Formula; Space group; Method; Remark; Result
LaScxLu1−xO3 (x = 0.5)/PbTiO3 heterostructure, pseudomorphic on KTa0.5Nb0.5O3(001); -; an ML model of a dielectric-dependent hybrid with spin–orbit coupling; this method failed a lab check; hole barrier from the first layer into the second -0.77 eV
Ca3Al2TiO8; P-1, no. 2; ML-r2SCANh; -; electronic permittivity 3.60
ZrSc3Ir8Pb6C3O29; Pmm2; ML-r²SCAN; -; bulk modulus 157 GPa
Sc6OsTe2; P-62m, no. 189; ML-r²SCAN; -; predicted band gap 0.00 eV